Values estimated by a neural network for materials that may not exist (not first-principles results):

With ML-r²SCAN+U, we obtain for BaFeSO6 (P312) a mean sound speed of 3.27 km s⁻¹.
Calculations on GaAuPtSi (I-4m2, no. 119) with ML-r²SCAN yield a mean sound speed of 1.87 km s⁻¹.
With ML-r²SCAN+U, we obtain for Si$_3$O$_4$ (I4$_1$/a, no. 88) a mean sound speed of 4.22 km s⁻¹.
Calculations on Sn$_{13}$Y (Fm-3c, no. 226) with ML-r²SCAN yield a mean sound speed of 2.02 km s⁻¹.
Calculations on Ca20Ge5Ir6Pd9 (P63mc) with ML-r²SCAN yield a mean sound speed of 2.44 km s⁻¹.
Calculations on Mg5Te3Se2 (I-4m2) with ML-r²SCAN+rVV10 yield a mean sound speed of 2.26 km s⁻¹.
Calculations on Ti$_5$P$_2$Te$_4$ (R-3m, no. 166) with ML-r²SCAN+rVV10 yield a mean sound speed of 2.76 km s⁻¹.
With ML-r²SCAN, we obtain for Ta$_8$Ba$_6$Ge$_2$B$_{15}$ (Pm, no. 6) a mean sound speed of 2.99 km s⁻¹.
With ML-r²SCAN+rVV10, we obtain for CaTl$_2$S$_2$ (Ibam, no. 72) a mean sound speed of 1.45 km s⁻¹.
With ML-r²SCAN, we obtain for PtPd$_3$Ni$_2$Cu$_{14}$ (I-4m2, no. 119) a mean sound speed of 2.61 km s⁻¹.
Calculations on RuInTeO6 (Pmm2) with ML-r²SCAN+U yield a mean sound speed of 3.76 km s⁻¹.
Calculations on Ca4YSn3 (I4/mcm) with ML-r²SCAN yield a mean sound speed of 2.82 km s⁻¹.